Surrogate-model predictions

| compound | symmetry | case | method | association energy (positive if bound) for Mo_{Hf} (q = +2) + Sn_{Hf} (q = 0) ⇌ (Mo_{Hf}–Sn_{Hf}) (q = +2) [eV] |
|---|---|---|---|---|
| monoclinic HfO2 | P21/c | Mo on Hf's site next to Sn on Hf's site | estimated HSE | 0.14 |